{"compound": "C8H12Bi2FeN4O2S2", "space_group": "P21/c", "method": "ML-r2SCAN+rVV10", "density-of-states mass of conduction electrons [m₀]": 3}
{"compound": "Cs2NaCaCl5", "space_group": "Cmc21", "method": "ML-r2SCAN+rVV10", "density-of-states mass of conduction electrons [m₀]": 0.5}
{"compound": "Rb6O5PCl", "space_group": "F-43m", "method": "ML-r2SCAN", "density-of-states mass of conduction electrons [m₀]": 0.5}
{"compound": "Al2BaSe4", "space_group": "I422", "method": "ML-r2SCAN+rVV10", "density-of-states mass of conduction electrons [m₀]": 0.6}
{"compound": "ordered PbS0.25Se0.75", "space_group": "Cmmm", "method": "ML-r2SCAN+rVV10", "density-of-states mass of conduction electrons [m₀]": 0.22}
{"compound": "Ta2PdBaO8", "space_group": "P-3", "method": "ML-r2SCAN", "density-of-states mass of conduction electrons [m₀]": 12}
{"compound": "Sb2NiF8", "space_group": "C2/m", "method": "ML-r2SCAN+U+rVV10", "density-of-states mass of conduction electrons [m₀]": 10}
{"compound": "CrFe2TeO8", "space_group": "P-1", "method": "ML-r2SCAN", "density-of-states mass of conduction electrons [m₀]": 9}
{"compound": "CsPbBrCl2", "space_group": "P4/mbm", "method": "ML-r2SCAN+rVV10", "density-of-states mass of conduction electrons [m₀]": 0.6}
{"compound": "SnAl6Rb9K2P11", "space_group": "Ibam", "method": "ML-r2SCAN+rVV10", "density-of-states mass of conduction electrons [m₀]": 0.7}
{"compound": "Sr4Tc3O10", "space_group": "I4/mmm", "method": "ML-r2SCAN", "density-of-states mass of conduction electrons [m₀]": 3}
{"compound": "MoMg3O4", "space_group": "Pmmn", "method": "ML-r2SCAN+U", "density-of-states mass of conduction electrons [m₀]": 1.1}